Estimates for ideal, clean interfaces

## PtSb(10-10) deposited on Pd2Si(10-10)
surrogate r²SCAN+rVV10 results
work of separation: 1.83 J m⁻²